# Properties predicted by machine learning for materials that may not exist (not calculations)

With ML-r2SCAN, from the Fermi surface, we obtain for NdRhAs2 (space group P4/nmm) a direction-averaged plasma frequency of 4.2 eV.